Machine-learning estimates, not calculations

Pm-3n W(110) on Fm-3m PbS(100) by ML-predicted r2SCAN+rVV10 (remark: this method failed a lab check: work of separation) -> ideal work of separation 2.72 J/m^2